ML-r2SCAN+rVV10 with HSE06 band edges gives Te on Sb's site in SbAsO3 (space group P21/c) (in the growth that favours it most) (remark: further charges may be stable) a formation energy with the Fermi level at midgap of 1.29 eV.
ML-r2SCAN with HSE06 band edges predicts that an yttrium vacancy in rhombohedral SrY₂ZrO₆ (space group R3) (defect formation energy minimized over growth conditions) (remark: further charges may be stable) has a formation energy with the Fermi level at midgap of 1.05 eV.
ML-r2SCAN+rVV10 with HSE06 band edges gives silicon on the antimony site in triclinic Zn₈Ge₄Si₄SbP₁₅ (space group P1) (defect formation energy minimized over growth conditions) (remark: further charges may be stable) a formation energy with the Fermi level at midgap of 0.30 eV.
ML-r2SCAN with HSE06 band edges gives a calcium vacancy in monoclinic CaMgV₂O₇ (space group C2/c) (defect formation energy minimized over growth conditions) (remark: further charges may be stable) a formation energy with the Fermi level at midgap of 2.57 eV.
ML-r2SCAN with HSE06 band edges gives fluorine on the sulfur site in monoclinic AgAlSeS (space group Cc) (defect formation energy minimized over growth conditions) (remark: further charges may be stable) a formation energy with the Fermi level at midgap of 1.66 eV.
ML-r2SCAN with HSE06 band edges predicts that an interstitial carbon atom in orthorhombic CuAuIn₂S₄ (space group Fmm2) (defect formation energy minimized over growth conditions) (remark: further charges may be stable) has a formation energy with the Fermi level at midgap of 3.94 eV.
ML-r2SCAN with HSE06 band edges gives a scandium interstitial in tetragonal Sc₂SiO₅ (space group I4₁/amd) (defect formation energy minimized over growth conditions) (remark: further charges may be stable) a formation energy with the Fermi level at midgap of 0.99 eV.
an ML model of the study of a defect (r2SCAN, against HSE06's band edges) gives an interstitial hydrogen atom in tetragonal BeCdGe₂As₄ (space group I4̄) (remark: further charges may be stable) an energy of formation of the defect with the Fermi energy at the gap centre, in the growth limit that favours it of 1.79 eV.
ML-r2SCAN with HSE06 band edges predicts that nitrogen on the oxygen site in monoclinic Sr₂Al₂O₅ (space group P2₁/m) (defect formation energy minimized over growth conditions) (remark: further charges may be stable) has a formation energy with the Fermi level at midgap of 1.74 eV.
an ML model of the study of a defect (r2SCAN, against HSE06's band edges) predicts that As on Se's site in CuGaSeS (space group I212121) (remark: further charges may be stable) has an energy of formation of the defect with the Fermi energy at the gap centre, in the growth limit that favours it of 0.56 eV.
ML-r2SCAN with HSE06 band edges gives O vacancy in Sr4Ta2O9 (space group P21/c) (in the growth that favours it most) (remark: further charges may be stable) a formation energy with the Fermi level at midgap of -1.00 eV.
ML-r2SCAN with HSE06 band edges predicts that europium on the yttrium site in rhombohedral YAl₃(BO₃)₄ (space group R32) (defect formation energy minimized over growth conditions) (remark: further charges may be stable) has a formation energy with the Fermi level at midgap of -0.05 eV.
ML-r2SCAN with HSE06 band edges predicts that magnesium on the copper site in monoclinic Cu₂HfTe₂Se (space group C2/m) (defect formation energy minimized over growth conditions) (remark: further charges may be stable) has a formation energy with the Fermi level at midgap of 1.33 eV.
an ML model of the study of a defect (r2SCAN+rVV10, against HSE06's band edges) gives a germanium interstitial in monoclinic SnGeSe₂ (space group Pm) (remark: further charges may be stable) an energy of formation of the defect with the Fermi energy at the gap centre, in the growth limit that favours it of 1.91 eV.
ML-r2SCAN with HSE06 band edges gives samarium on the strontium site in trigonal BaSrZn₂O₂Se₂ (space group P3m1) (defect formation energy minimized over growth conditions) (remark: further charges may be stable) a formation energy with the Fermi level at midgap of -0.15 eV.
ML-r2SCAN with HSE06 band edges predicts that nitrogen on the oxygen site in monoclinic LiVO₂F₂ (space group P2₁) (defect formation energy minimized over growth conditions) (remark: further charges may be stable) has a formation energy with the Fermi level at midgap of 3.45 eV.
ML-r2SCAN with HSE06 band edges predicts that Th on O's site in ThSn2O6 (space group Pca21) (in the growth that favours it most) (remark: further charges may be stable) has a formation energy with the Fermi level at midgap of 3.24 eV.
ML-r2SCAN with HSE06 band edges predicts that hydrogen on the oxygen site in orthorhombic Bi₂Sc₄O₉ (space group Pbam) (defect formation energy minimized over growth conditions) (remark: further charges may be stable) has a formation energy with the Fermi level at midgap of 1.01 eV.
ML-r2SCAN+rVV10 with HSE06 band edges predicts that nickel on the phosphorus site in orthorhombic Sr₂CaP₂ (space group Ibam) (defect formation energy minimized over growth conditions) (remark: further charges may be stable) has a formation energy with the Fermi level at midgap of 1.82 eV.
an ML model of the study of a defect (r2SCAN+rVV10, against HSE06's band edges) predicts that Nb on W's site in WS2 (space group P63/mmc) (remark: further charges may be stable) has an energy of formation of the defect with the Fermi energy at the gap centre, in the growth limit that favours it of -0.55 eV.
an ML model of the study of a defect (r2SCAN, against HSE06's band edges) gives an interstitial boron atom in monoclinic SiO₂ (space group C2/c) (remark: further charges may be stable) an energy of formation of the defect with the Fermi energy at the gap centre, in the growth limit that favours it of 4.58 eV.
ML-r2SCAN+rVV10 with HSE06 band edges predicts that Se on Te's site in Ge8Te7Se (space group R3m) (in the growth that favours it most) (remark: further charges may be stable) has a formation energy with the Fermi level at midgap of 0.10 eV.
ML-r2SCAN with HSE06 band edges gives germanium on the zinc site in monoclinic Cu₂ZnSiTe₃S (space group Cm) (defect formation energy minimized over growth conditions) (remark: further charges may be stable) a formation energy with the Fermi level at midgap of 0.97 eV.